Estimates, from a fitted model

compound | ML-estimated formation energy [eV/atom]
CuPt2S4 -0.36
Li2Ge3 -0.23
SbGe -0.02
AlIn3O6 -2.28
Ti3GeO8 -2.93
KAlTe2 -0.96
Co5Cl7 (I4mm) -0.91
S0.995Se0.005 -0.02
Li2MgF6 -2.79
Cr3N2 -0.52
Y5Cr2O12 -3.34
Al4Cu2Si5O18 -2.93
AgCuS2 -0.20
Rb3AlO3 -2.25
CaH4I2O2 -1.34
AsOF -1.73